Surrogate-model predictions

Fd-3m Pd13Te3(111)/Fd-3m YIr2(111)
functional: estimated r2SCAN+rVV10
work of separation: 3.79 J/m²

Pm-3m NdHg(111)/P4/mmm CuAu(110)
functional: estimated r2SCAN+rVV10
work of separation: 2.32 J/m²

R3m GeTe(11-20)/Fm-3m PbS(111)
functional: estimated r2SCAN+rVV10
work of separation: 0.32 J/m²

Pm-3m TiRu(100)/P6_3/m Nb3Se4(11-20)
functional: estimated r2SCAN+rVV10
work of separation: 2.28 J/m²

Cmcm LaRh(010) on F-43m GaN(100)
functional: estimated r2SCAN+rVV10
remark: this method failed a lab check: work of separation
work of separation: 3.29 J/m²

Fd-3m YPt2(100) on I41/a CaZnF4(001)
functional: estimated r2SCAN+rVV10
remark: this method failed a lab check: work of separation
work of separation: 1.73 J/m²

Pm-3m NbRh3(111)/Fm-3m Co2MnSn(111)
functional: estimated r2SCAN+rVV10
work of separation: 4.46 J/m²

Pt(001) on GeO2(110) (rutile structure)
functional: estimated r2SCAN+rVV10
remark: this method failed a lab check: a work of adhesion's change between two substrates
work of separation: 1.13 J/m²